Approximate values: calculated results with some random noise added.

The table lists the approximate HSE06 hybrid DFT metastable (6+/5+) level's depth below the conduction band minimum for the C(O)–Si(Hf) complex in ferroelectric orthorhombic HfO2 (remark: the host may rearrange around C_O–Si_Hf(+6); C_O–Si_Hf(+6) may not be converged) as 3.3 eV.
The predicted minimum segregation energy for cadmium in rhodium at 700 K, using approximate r2SCAN meta-GGA, is about -1.2 eV.
The approximate HSE06 hybrid DFT result for the binding energy E_b (neutral defects, energy cost of separating the pair) of the Sc(Ga)–Be(i) complex in GaN is 0.62 eV.
If you need the ΔG_seg (bulk → GB) for Al-doped hcp-Co at 800 K, approximate r2SCAN meta-GGA gives -0.03 eV.
The approximate r2SCAN meta-GGA prediction for the activation barrier for 3D migration (upper bound) of migration of the C(N)–V(N) pair in orthorhombic Si2N2O (neutral charge state) is 7.85 eV.
Using approximate HSE06 hybrid DFT, we find that the binding energy E_b (neutral defects, energy cost of separating the pair) for C on O's site next to Ta on Hf's site in monoclinic HfO2 (P21/c) is about 2.99 eV.
If approximate r2SCAN+rVV10 with HSE06 band edges is used for orthorhombic aluminum tetraoxycarbide (010)/orthorhombic perovskite lanthanum chromite (110), the resulting ΔE_c (Al4CO4 relative to LaCrO3) is about 0.19 eV.
The approximate HSE06 hybrid DFT functional places the (1+/0) level relative to the valence band maximum for the Li(Zn)–W(In) complex in InGaZnO4 (P2/m, #10, an ordered alloy) at about 3.24 eV.
Approximate HSE06 hybrid DFT predicts the metastable (2-/3-) level relative to the valence band maximum for the Ge(Zr)–Sr(Zr) complex in monoclinic ZrO2 to be 4.3 eV.
Within approximate PBE0, the (0/2-) level relative to the valence band maximum for the Al(Hf)–Cu(i) complex in monoclinic HfO2 (P2_1/c, #14) comes to 6.03 eV.
The approximate HSE06 hybrid DFT prediction for the binding energy E_b (neutral defects, energy cost of separating the pair) of Ga on Si's site next to a vacancy of Si in 4H-SiC (P63mc) (remark: Ga_Si–v_Si(0) can rearrange into a lower defect; Ga_Si–v_Si can rearrange into a lower defect; v_Si can rearrange into a lower defect) is -0.6 eV.
Result for Sn in a void of the film (site 1, with 1 Ti and 8 Si as neighbours) at a contact of amorphous Ti0.50Si0.50 on Si, sample 1, approximate r2SCAN (VASP, relaxed) level, ΔE_seg (bulk reference): about 0.22 eV.
Based on approximate r2SCAN meta-GGA, the migration barrier along [0 0 1] for Li migration by the interstitial mechanism in ZrSiO4 (I41/amd, zircon-type, charge +1) is estimated at about 0.1 eV.
Applied to monolayer tellurium dioxide stacked on monolayer molybdenum ditelluride (remark: this method failed a lab check: barrier for holes), approximate r2SCAN+rVV10 with HSE06 band edges gives the ΔE_v (MoTe2 relative to TeO2) as 1.98 eV.
The approximate HSE06 hybrid DFT binding energy E_b (Fermi energy at the valence band edge, energy cost of separating the pair) for the B(Si)–H(i) complex in sinoite (Si2N2O) is 0.7 eV.
The approximate r2SCAN (VASP, unrelaxed, k points: 2, spin: False) number for the ΔE_seg (bulk reference) of Si-site B at the junction of amorphous Co0.50Si0.50 with Si (sample no. 4, layer 1, site no. 3, local environment: 3 Co, 2 Si) is about -0.16 eV.
